compound, space group, case, functional, result
SmFe2Si2, I4/mmm, (001) surface, an ML model of the study of adsorption in HSE06 (starting from r2SCAN's structures), energy of sulfur adsorption with the Heyd–Scuseria–Ernzerhof (HSE06) functional -2.6 eV
ScMg2Au, F-43m, (211) surface, ML-r2SCAN, H adsorption energy (r2SCAN) -0.8 eV
Al2ZnCuAs2Se2 (0001) surface, "P-1, no. 2", -, ML-RPBE, RPBE ΔE_ads(*O) 0.7 eV
Ga29Be3Ge4 (100) surface, "Cm, no. 8", -, ML-r2SCAN, OH adsorption energy (r2SCAN) -0.7 eV